Machine-learning estimates, not calculations

P4/nmm SnO(001) on Pmc21 ScAlN2(010) [wurtzite (10-10)] / ML-estimated r2SCAN+rVV10 / interfacial work of separation 0.9 J/m^2
PbF2 (110) (Fm-3m)/SiC (110) (F-43m) / ML-estimated r2SCAN+rVV10 / interfacial work of separation 2.3 J/m^2
TiSe2 (0001) (P-3m1)/RbHoO2 (0001) (R-3m) / ML-estimated r2SCAN+rVV10 (remark: this method failed a lab check: work of separation) / interfacial work of separation 0.4 J/m^2
TaO2 (100) (P42/mnm)/GeSe (100) (Pnma) / ML-estimated r2SCAN+rVV10 (remark: this method failed a lab check: work of separation) / interfacial work of separation 0.4 J/m^2
Pm-3m LiTl(100) on I4/mmm TiGa3(112) / ML-estimated r2SCAN+rVV10 / interfacial work of separation 1.4 J/m^2
Pm-3m TiIr3(110) on Fd-3m MgCu2(110) / ML-estimated r2SCAN+rVV10 / interfacial work of separation 4.6 J/m^2
MgPd (111) (Pm-3m)/ZrNi3 (0001) (P63/mmc) / ML-estimated r2SCAN+rVV10 / interfacial work of separation 3.2 J/m^2
MgB2 (10-11) (P6/mmm)/TaN (10-10) (P-6m2) / ML-estimated r2SCAN+rVV10 / interfacial work of separation 2.1 J/m^2
Cmcm ZrSi(010) on R-3m Sb2Te3(0001) / ML-estimated r2SCAN+rVV10 (remark: this method failed a lab check: work of separation) / interfacial work of separation 0.7 J/m^2
Ca (100) (Fm-3m)/Cu (111) (Fm-3m) / ML-estimated r2SCAN+rVV10 / interfacial work of separation 2.1 J/m^2
YbPd (110) (Pm-3m)/CuGaSe2 (110) (I-42d) / ML-estimated r2SCAN+rVV10 (remark: this method failed a lab check: work of separation) / interfacial work of separation 1.6 J/m^2
RhSi (100) (P213)/TiRu (100) (Pm-3m) / ML-estimated r2SCAN+rVV10 / interfacial work of separation 4.3 J/m^2
Ir3Si (001) (I4/mcm)/ScB2 (11-20) (P6/mmm) / ML-estimated r2SCAN+rVV10 / interfacial work of separation 5.3 J/m^2
Ag (100) (Fm-3m)/TaIr3 (100) (Pm-3m) / ML-estimated r2SCAN+rVV10 / interfacial work of separation 3.5 J/m^2
TiAl (101) (P4/mmm)/Cu2CdSnS4 (001) (I-42m) / ML-estimated r2SCAN+rVV10 (remark: this method failed a lab check: work of separation) / interfacial work of separation 2 J/m^2
V3B2 (100) (P4/mbm)/PrMg (100) (Pm-3m) / ML-estimated r2SCAN+rVV10 / interfacial work of separation 3.3 J/m^2
LaGaO3 (110) (Pnma)/Cs2O (0001) (R-3m) / ML-estimated r2SCAN+rVV10 / interfacial work of separation 0.6 J/m^2
Fm-3m Ni(111) on Pnma BaSi2O5(100) / ML-estimated r2SCAN+rVV10 (remark: this method failed a lab check: work of separation) / interfacial work of separation 0.3 J/m^2
Pnma Cr3C2(001) on P21/c La2Si2O7(011) / ML-estimated r2SCAN+rVV10 (remark: this method failed a lab check: work of separation) / interfacial work of separation 1.1 J/m^2
P-3m1 Ti2O(01-11) on Fm-3m NaCl(100) / ML-estimated r2SCAN+rVV10 (remark: this method failed a lab check: work of separation) / interfacial work of separation 0.4 J/m^2
BaAg5 (10-10) (P6/mmm)/SiSe2 (110) (Ibam) / ML-estimated r2SCAN+rVV10 (remark: this method failed a lab check: work of separation) / interfacial work of separation 0.6 J/m^2
Ta (110) (Im-3m)/AcOCl (001) (P4/nmm) / ML-estimated r2SCAN+rVV10 (remark: this method failed a lab check: work of separation) / interfacial work of separation 0.7 J/m^2
Ti(0001) on Nb2O5(111) (B-type pentoxide structure) / ML-estimated r2SCAN+rVV10 (remark: this method failed a lab check: a work of adhesion's change between two substrates) / interfacial work of separation 3.8 J/m^2
Au (100) (Fm-3m)/MgAl2C2 (10-11) (P-3m1) / ML-estimated r2SCAN+rVV10 (remark: this method failed a lab check: work of separation) / interfacial work of separation 1.9 J/m^2
Fm-3m Ag(100) on Fd-3m YIr2(111) / ML-estimated r2SCAN+rVV10 / interfacial work of separation 2.5 J/m^2
Bi (0001) in contact with quartz-type SiO2 (0001) / ML-estimated r2SCAN+rVV10 (remark: this method failed a lab check: a work of adhesion's change between two substrates) / interfacial work of separation 0.2 J/m^2
Pm-3m YbIn(110) on F-43m YPtSb(110) / ML-estimated r2SCAN+rVV10 (remark: this method failed a lab check: work of separation) / interfacial work of separation 2 J/m^2
F-43m ZnSe(111)A on P-3m1 Sm2O2S(0001) / ML-estimated r2SCAN+rVV10 / interfacial work of separation 0.6 J/m^2
I41/a BaMoO4(101) on P42/mnm TiO2(101) / ML-estimated r2SCAN+rVV10 / interfacial work of separation 0.7 J/m^2
InGaP2 (112) (P-4m2) [zincblende (110)]/AlP (110) (F-43m) / ML-estimated r2SCAN+rVV10 / interfacial work of separation 2.1 J/m^2
Fm-3m CaF2(110) on Cmcm InVO4(011) / ML-estimated r2SCAN+rVV10 / interfacial work of separation 0.5 J/m^2
Zr2Ni (101) (I4/mcm)/NiSi3P4 (100) (I-42m) / ML-estimated r2SCAN+rVV10 (remark: this method failed a lab check: work of separation) / interfacial work of separation 3.8 J/m^2